Surrogate-model predictions

Task: estimate the ML-predicted r2SCAN+rVV10 result for a BaAg₂(112) [Imma]/YbIn(110) [Pm3̄m] stack.
Answer: interface separation energy 1.44 J/m2

Task: estimate the ML-predicted r2SCAN+rVV10 result for I41/amd Mg2NF(001) on R-3m KDyS2(10-14).
Answer: interface separation energy 1.05 J/m2

Task: estimate the ML-predicted r2SCAN+rVV10 result for Pm-3m LaZn(110) on Ama2 Sr2GeSe4(010) (remark: this method failed a lab check: work of separation).
Answer: interface separation energy 1.23 J/m2

Q: What does ML-predicted r2SCAN+rVV10 give for a Ta(100) [Im3̄m]/AuZn(111) [Pm3̄m] stack?
A: The interface separation energy is 3.57 J/m2.